At the ML-r2SCAN+rVV10 level, monoclinic NpMnCl6 (space group C2/m, monoclinic) shows a formation energy of -1.97 eV/atom.